These calculated values have been blurred a little, so none is exact

approximate HSE run on orthorhombic hafnium oxide (Pca2_1), pair made of Ti at the Hf position and an O vacancy finished: pair binding energy (energy released on pairing) for Ti_Hf[-1] + V_O[0] ⇌ (Ti_Hf-V_O)[-1] = 0.15 eV
approximate HSE run on alpha-alumina, pair made of C at the Al position and N at the O position finished: pair binding energy (energy released on pairing) for neutral pair from neutral constituents = 5.11 eV
approximate HSE run on periclase (magnesium oxide), pair made of Ga at the Mg position and Li at the Mg position finished: pair binding energy (energy released on pairing) for Ga_Mg[+1] + Li_Mg[-1] ⇌ (Ga_Mg-Li_Mg)[0] = 0.27 eV
approximate HSE run on hexagonal gallium nitride, pair made of Al at the Ga position and In at the Ga position finished: pair binding energy (energy released on pairing) for Al_Ga[0] + In_Ga[0] ⇌ (Al_Ga-In_Ga)[0] = 0.17 eV
approximate HSE run on β-gallium oxide, pair made of S at the O position and Ti at the Ga position finished: pair binding energy (energy released on pairing) for Fermi energy at mid-gap = -0.6 eV
approximate HSE run on wurtzite zinc oxide, pair made of Cu at the Zn position and Na at the Zn position (remark: a level of Na_Zn may be missing) finished: pair binding energy (energy released on pairing) for Fermi energy at the valence band edge = 0.84 eV
approximate HSE run on diamond cubic Si (Fd-3m), Al on Si's site next to In on Si's site finished: pair binding energy (energy released on pairing) for Fermi energy at the valence band edge = 0.78 eV
approximate HSE run on cubic Y2O3 (Ia-3), Hf on Y's site next to a vacancy of Y finished: pair binding energy (energy released on pairing) for Hf_Y[+1] + V_Y[-3] ⇌ (Hf_Y-V_Y)[-2] = 1.37 eV
approximate HSE run on wurtzite aluminum nitride (P6_3mc), pair made of Hf at the Al position and Si at the Al position finished: pair binding energy (energy released on pairing) for Hf_Al[+1] + Si_Al[+1] ⇌ (Hf_Al-Si_Al)[+2] = -0.38 eV
approximate HSE run on monoclinic ordered Hf0.5Zr0.5O2 (Pc), pair made of C at the O position and Ga at the Hf position, compositionally ordered alloy finished: pair binding energy (energy released on pairing) for C_O[-2] + Ga_Hf[-1] ⇌ (C_O-Ga_Hf)[-3] = 0.26 eV
approximate HSE run on 4H-SiC (P63mc), S on C's site next to vanadium (V, which isn't a vacancy) on Si's site finished: pair binding energy (energy released on pairing) for Fermi energy at the valence band edge = -0.03 eV
approximate HSE run on CuAu-I ordered InGaAs2 (P-4m2), Sn on In's site next to Sn on In's site, an ordered alloy (remark: Sn_In–Sn_In(+2) can rearrange into a lower defect) finished: pair binding energy (energy released on pairing) for Fermi energy at the conduction band edge = -0.31 eV
approximate HSE run on monoclinic zirconia, pair made of Ga at the Zr position and an O vacancy finished: pair binding energy (energy released on pairing) for Ga_Zr[-1] + V_O[-1] ⇌ (Ga_Zr-V_O)[-2] = 1.34 eV
approximate HSE run on cubic indium oxide, pair made of Hf at the In position and W at the In position (remark: Hf_In–W_In(+4) may not be converged) finished: pair binding energy (energy released on pairing) for Hf_In[+1] + W_In[+3] ⇌ (Hf_In-W_In)[+4] = -0.47 eV
approximate HSE run on beta-silicon nitride (P6_3/m), pair made of O at the N position and antisite Si on the N sublattice finished: pair binding energy (energy released on pairing) for O_N[+1] + Si_N[-1] ⇌ (O_N-Si_N)[0] = 0.82 eV